These calculated values have been blurred a little, so none is exact

crystal & symmetry & case & method & result \\
\hline
SiC & P63mc & N migration by the vacancy mechanism, 4H, on C's site, paired with a vacancy of C, charge -1 & approximate HSE06 & migration barrier (within the (0 0 1) plane) 3.66 eV \\
rhombohedral LaAlO3 & R-3c & 1NN complex of the O vacancy with N occupying one O site & approximate HSE06 & complex binding energy for total charge 0 -0.28 eV \\